Estimated by a model fitted to DFT

We ran ML-predicted HSE06 on F on O's site next to Fe on Sc's site in bixbyite Sc2O3 and found that its binding energy (positive if they attract) (F_O(-1) + Fe_Sc(-1) → F_O–Fe_Sc(-2)) is 0.87 eV.
When the interstitial Zn atom in the 0 charge state in SiC (3C) is calculated with estimated HSE06, the activation energy for migration is 1.42 eV.
When Al atom at an interstitial site with charge +1 in zinc-blende InP is calculated with estimated HSE06, the long-range migration barrier is 1.26 eV.
When Co on interstitial sites in charge state +2 in polar orthorhombic HfO2 is calculated with ML-estimated HSE06, the migration barrier is 2.86 eV.
When substitutional C on the Si sublattice next to a Zn atom occupying a Ge site in zinc-blende SiGe (an ordered alloy) is calculated with ML-HSE06, the energy released by the reaction C_Si(0) + Zn_Ge(-2) → C_Si–Zn_Ge(-2) is 0.3 eV.
We ran surrogate HSE06 on migration of interstitial Y in AlN (P63mc) (wurtzite, charge +1) and found that its rate-limiting migration barrier is 1.56 eV.
When the Te_O-V_O pair in rutile TiO2 is calculated with ML-estimated HSE06, the energy gain upon Te_O(0) + v_O(0) → Te_O–v_O(0) is 0.44 eV.
When mobile interstitial Cu carrying total charge +2 in rock-salt MgO is calculated with surrogate r2SCAN, the migration barrier is 0.71 eV.
We ran ML-predicted HSE06 on indium on the germanium site next to zinc on the germanium site in diamond-cubic Ge and found that its binding energy (attraction positive) for In_Ge(-1) + Zn_Ge(-2) → In_Ge–Zn_Ge(-3) is -0.88 eV.
We ran surrogate HSE06 on As at a site normally held by In immediately neighbouring the In vacancy in crystalline InGaZnO4, with Ga and Zn ordered in rows and found that its binding energy of the -1 complex is 2.45 eV.
When a nearest-neighbor pair of a Na interstitial and a Be atom at an interstitial site in zinc-blende GaP is calculated with ML-predicted HSE06 (remark: shallow levels aren't counted), the location of ε(+3/+1) above the valence band edge is 0.75 eV.
We ran estimated HSE06 on a silver atom occupying a lanthanum site paired with a cobalt atom at an interstitial site in hexagonal La2O3 and found that its complex binding energy, Ag_La(-2) + Co_i(+3) → Ag_La–Co_i(+1) is 1.77 eV.